Within ML-DFT-r2SCAN, Al3 Cu2 Ti1 (P4/mmm) is found to have a minimum plasma energy ħω_p of 3.9 eV.
Within ML-DFT-r2SCAN, Be2 Ga2 Ni11 Sb2 Sn1 Te2 (P1) is found to have an average volume per atom of 15 A^3/atom.
Within ML-DFT-HSE06, C13H15N3O2S (P21/m) is found to have a Δn of 0.32.
Ag2 Ir1 La2 S6 (C2/m) was studied in ML-DFT-r2SCAN, where its molecular-field ordering temperature equals 84 K.
Within ML-r²SCAN+rVV10, C8H17ClN2 (P21) is found to have a longitudinal sound velocity vL of 3.9 km s⁻¹.
Within ML-DFT-r2SCAN, Rh6 Ti5 Zn1 (R-3m) is found to have an interband ε2 averaged over 800–2500 nm of 32.
Within ML-r²SCAN+rVV10, Te0.57Si0.34Sn0.09 glass (remark: a learned potential made the glass) is found to have a mean coordination number of 3.
the cubic NaI(110)/orthorhombic YBO3(100) heterojunction, coincidence cell 2 was studied in ML-r²SCAN+rVV10 with HSE06 band edges, where its CBM of NaI relative to YBO3 equals -0.9 eV.